Surrogate-model predictions for known or invented materials (not first-principles results):

Calculations on the Cr(110)/BaWO4(001) interface with ML-r²SCAN+rVV10 (remark: this method failed a lab check) yield a work of separation of 1.29 J m-2.